CaSi on AlGaSb2(110) by ML-r2SCAN → interface energy -0.18 J m⁻²
RhSn2 on ZnO(000-1) by ML-r2SCAN → interface energy 1.12 J m⁻²
chromium on top of gallium antimonide (110) by ML-r2SCAN → interface energy 1.57 J m⁻²
Sc5Si3 on Si(001), with segregated Li by ML-r2SCAN → interface energy 0.67 J m⁻²
barium monosilicide on top of cadmium telluride (001) by ML-r2SCAN → interface energy -1.36 J m⁻²
Ag3Sb on top of aluminum nitride (000-1) by ML-r2SCAN → interface energy 1.85 J m⁻²
titanium monoselenide on top of aluminum nitride (10-10) by ML-r2SCAN → interface energy 1.89 J m⁻²
LaZn5 on top of indium phosphide (110) by ML-r2SCAN → interface energy 0.08 J m⁻²
niobium monoboride on top of cadmium telluride (001) by ML-r2SCAN → interface energy 1.66 J m⁻²
dihafnium silicide on top of InGaAs2(110) by ML-r2SCAN → interface energy 0.67 J m⁻²
LaCu2 on top of In2AsP(001) by ML-r2SCAN → interface energy -1.48 J m⁻²
tetraberyllium boride on top of indium arsenide (001) by ML-r2SCAN → interface energy 1.29 J m⁻²
TiIr3 on AlN(0001) by ML-r2SCAN → interface energy 2.18 J m⁻²
scandium monosilicide on top of InAlP2(110) by ML-r2SCAN → interface energy -0.17 J m⁻²
ErPt2 on top of InGaP2(110) by ML-r2SCAN → interface energy 0.31 J m⁻²
niobium on top of SiGe(001) by ML-r2SCAN → interface energy 0.01 J m⁻²